Surrogate-model predictions

According to ML-estimated DFT-HSE06, Si on Al's site next to W on Al's site in θ-Al2O3 [C2/m] (remark: shallow levels aren't counted) has an Ec − ε(1−/0) of 0.62 eV.
According to ML-predicted DFT-HSE06, an interstitial vanadium atom complexed with a Cl-on-C substitution in 4H-silicon carbide (remark: shallow levels aren't counted) has an Ec − ε(2+/3+) of 2.18 eV.
At the ML-predicted DFT-HSE06 level, the Nb_Sn–As_Sn pair in rutile tin dioxide (remark: shallow levels aren't counted) shows an Ec − ε(0/2+) of 0.58 eV.
According to estimated DFT-HSE06, Al on Ga's site next to Ni on Ga's site in wurtzite GaN [P63mc] (remark: shallow levels aren't counted) has a donor ionization energy (0/1+) of 3.09 eV.
According to ML-predicted DFT-HSE06, As on Si's site next to interstitial Na in α-quartz SiO2 [P3221] (remark: shallow levels aren't counted) has an Ec − ε(1+/2+) of 4.92 eV.
At the ML-estimated DFT-HSE06 level, the C_i–W_Hf pair in m-hafnium oxide (remark: shallow levels aren't counted) shows an Ec − ε(4−/3−) of 0.4 eV.
At the estimated DFT-HSE06 level, the Li_i–As_O pair in β-gallium oxide (remark: shallow levels aren't counted) shows an Ec − ε(1+/2+) of 2.03 eV.
At the ML-estimated DFT-HSE06 level, the Ti_Al–As_N pair in w-aluminum nitride (remark: shallow levels aren't counted) shows an Ec − ε(1−/0) of 0.84 eV.
According to surrogate DFT-HSE06, the Mg_Zn–As_Zn pair in zinc telluride [F-43m, cubic] (remark: shallow levels aren't counted) has a donor ionization energy (0/1+) of 1.14 eV.
At the ML-DFT-HSE06 level, the F_O–C_O pair in B1 magnesium oxide (remark: shallow levels aren't counted) shows an Ec − ε(3+/5+) of 5.3 eV.